Machine-learning estimates for materials that may not exist (not simulated directly).

| crystal | space group | theory | remark | result |
|---|---|---|---|---|
| K₄MgAs₂ | R3c, No. 161 | ML-r2SCAN | - | tensile modulus 20.9 GPa |
| Pd(001) deposited on W₂C(101) | - | ML-r2SCAN+rVV10 | this method failed a lab check | equilibrium contact angle 6 degrees |